Machine-learning estimates, not calculations

1. rhombohedral YOF(0001)/orthorhombic La$_3$TaO$_7$(001) interface: ML-estimated r2SCAN+rVV10 work of separation W$_{sep}$ 0.75 J/m²
2. Fe(110) on Sn-ended SrSnO3(010) (orthorhombic perovskite structure): ML-estimated r2SCAN+rVV10 (remark: this method failed a lab check: a work of adhesion's change between two substrates) work of separation W$_{sep}$ 2.54 J/m²
3. P63/mmc MoSe2(0001) on P21/c Bi2O3(010): ML-estimated r2SCAN+rVV10 work of separation W$_{sep}$ 0.25 J/m²
4. La(111)/B-terminated AlB$_2$(0001) (aluminium diboride type) stack: ML-estimated r2SCAN+rVV10 (remark: this method has passed no lab check, and failed one on pairs that react) work of separation W$_{sep}$ 3.74 J/m²